Rough figures, taken from calculations and perturbed at random

Calculations on a defect pair of a zirconium-for-hafnium substitution and a zirconium-for-hafnium substitution in m-HfO2 with approximate HSE yield a complex binding energy for Zr_Hf′ + Zr_Hf^{×} ⇌ (Zr_Hf–Zr_Hf)′ (positive if bound) of 0.1 eV.